Provenance: each value below was estimated by a machine-learned model emulating the named method, and none was calculated or measured. Some random noise has been added.

Within the ML-r2SCAN+rVV10 approximation, the interfacial work of separation (both surfaces relaxed, impurity retained by the one that binds it more strongly) for the Ni(001)/In2O3(110) (bixbyite structure) interface with O impurities at 1.4e14 cm⁻² (remark: this method failed a lab check: a work of adhesion's change between two substrates) takes the value 1.9 J/m2.
If ML-r2SCAN+rVV10 is used for the Al(111)/HfO2(101) (tetragonal zirconia structure) boundary decorated with H at 0.71 monolayer coverage (remark: this method failed a lab check: a work of adhesion's change between two substrates), the resulting interfacial work of separation is 1.1 J/m².
[ML-r2SCAN] The film-substrate work of separation (including relaxation, with the impurity remaining on the surface where it is more stable) for an overlayer of Ag(111) on N-ended Ta2N(-12-11) (ε-Fe2N structure) with 0.93 ML of N at the buried interface (remark: not checked against measurements) is about 0.40 J/m2.
ML-r2SCAN+rVV10 | NiAl(110) on Ta2C(01-11) (anti-CdI2 structure) with C at 13.6 atoms per nm² where the two meet (remark: this method has passed no lab check, and failed one on pairs that react) | work of separation after relaxation | 3.1 J/m²
ML-r2SCAN | Cr(110) on Zr-ended Zr2SnC(0001) (211 MAX structure) with S impurities at 8.2e14 cm⁻² trapped beneath the film (remark: not checked against measurements) | relaxed work of separation (cost per unit area of detaching the film, with the impurity on the more favourable face) | 2.52 J/m²
The ML-r2SCAN+rVV10 data give the relaxed work of separation (cost per unit area of detaching the film, with the impurity on the more favourable face) for an interface holding a sheet density of 1.3e15 Cl atoms per cm² between NiAl(110) and ε-TaN-type TaN(11-20) (remark: this method has passed no lab check, and failed one on pairs that react) as 1.6 J/m².
If ML-r2SCAN is used for an overlayer of Mo(110) on Mo-ended Mo2B(001) (CuAl2 structure) with N at an areal density of 6.5 nm^-2 at the buried interface (remark: not checked against measurements), the resulting relaxed adhesion energy (work per area to split the interface, minimized over which surface keeps the impurity) is about 4.0 J/m².
If you need the relaxed interfacial work of separation for a layer of Al(111) on a substrate of rutile-type MgF2(110) with 3.8 O atoms per square nanometre sandwiched between them (remark: not checked against measurements), ML-r2SCAN gives 0.5 J/m².
